Estimates, from a fitted model

# ML-estimated enthalpy of formation [eV/atom]; ML-estimated volume per atom [Å³]
SrGd<sub>4</sub> (P6<sub>3</sub>/mmc, hexagonal) is -0.03 37
Ce<sub>2</sub>Fe<sub>16.32</sub>Co<sub>0.68</sub>N<sub>3</sub> is -0.23 12.4
MoBa<sub>3</sub>O<sub>6</sub> is -2.8 16.8
HfMg is -0.01 22
TaTe<sub>3</sub> is -0.36 27
Tl<sub>2</sub>Ho<sub>3</sub>Cs<sub>3</sub>Cl<sub>14</sub> is -2.3 32
Cs<sub>2.92</sub>Rb<sub>0.08</sub>GaF<sub>6</sub> is -3.1 21
SbF<sub>5</sub> is -2.3 15.1
La<sub>9</sub>Te<sub>6</sub>SN<sub>2</sub>Cl<sub>7</sub> is -2.3 28
EuBr<sub>3</sub> is -2.0 30
Ga<sub>12</sub>Pr is -0.23 18.8
WNi<sub>3</sub>O<sub>6</sub> is -1.7 10.3
Br<sub>10</sub>FeGe<sub>2</sub> is -0.72 32
TiFe<sub>2</sub>O<sub>4</sub>F<sub>2</sub> is -2.5 11.5
Mo<sub>7</sub>Se<sub>4</sub> is -0.31 17.3
P<sub>5</sub>Y<sub>3</sub>Zn<sub>3</sub> is -1.1 21